Surrogate-model predictions

| Compound | Space group | Case | Functional | Remark | Result |
|---|---|---|---|---|---|
| silicon | - | Zn_Si-N_i pair | ML-estimated HSE06 | shallow levels aren't counted | charge transition level (+1/0) below the conduction band minimum 0.86 eV |
| wurtzite AlN | - | 1NN complex of the Y-on-Al substitution with substitutional As on the N site | surrogate HSE06 | - | neutral complex dissociation energy -0.19 eV |
| Hf0.5Zr0.5O2 in hafnia's polar orthorhombic form, with Hf and Zr in alternate (001) planes | - | Cu on the Hf sublattice in the first coordination shell of substitutional La on the Zr site | ML-estimated HSE06 | - | complex binding energy, Cu_Hf(+1) + La_Zr(0) → Cu_Hf–La_Zr(+1) 1.33 eV |
| bixbyite Sc2O3 | - | Mg on Sc's site next to interstitial Co | estimated HSE06 | - | association energy for Mg_Sc(-1) + Co_i(0) → Mg_Sc–Co_i(-1) 0.3 eV |
| β-Ga2O3 | C2/m | Nb atom occupying a Ga site beside In at a Ga site | ML-estimated HSE06 | shallow levels aren't counted | +1/0 ionization level above the VBM 3.59 eV |
| zinc-blende SiGe | - | substitutional Mg on the Si site in the first coordination shell of substitutional O on the Si site, an ordered alloy | ML-HSE06 | - | energy lowering upon pairing, Mg_Si(-2) + O_Si(+1) → Mg_Si–O_Si(-1) 1.18 eV |
| sapphire (Al2O3) | - | Nb occupying one Al site as a nearest neighbour of the P-on-Al substitution | estimated HSE06 | - | binding energy (attraction positive) for Nb_Al(+2) + P_Al(+2) → Nb_Al–P_Al(+4) -1.3 eV |
| hafnon (HfSiO4) | - | zinc substituting for silicon next to the hafnium vacancy | ML-predicted HSE06 | - | binding energy (positive if they attract) (between neutral defects) 1.82 eV |
| rutile TiO2 | P42/mnm | S at an O site beside N in place of one O atom | ML-HSE06 | - | binding energy (positive if they attract) (between neutral defects) 0.21 eV |
| ZrO2 | P42/nmc | Sc(Zr) diffusing via V(Zr) in charge state -5, tetragonal | ML-estimated HSE06 | - | migration barrier 2.86 eV |
| rutile GeO2 | - | interstitial Cl and Ga at a site normally held by Ge on neighbouring sites | ML-estimated HSE06 | shallow levels aren't counted | transition level below conduction band (+1/0) 3 eV |
| 4H-SiC | P63mc | Pd_Si substitutional defect and one Ni atom in an interstitial position on neighbouring sites | estimated HSE06 | - | energy lowering upon pairing, Pd_Si(0) + Ni_i(+1) → Pd_Si–Ni_i(+1) 0.91 eV |